Properties predicted by machine learning for known or invented materials

When R-3m Sb(0001) on Cmcm YBO3(100) is calculated with ML-r2SCAN+rVV10 (remark: this method failed a lab check), the ideal work of separation is 0.46 J m-2.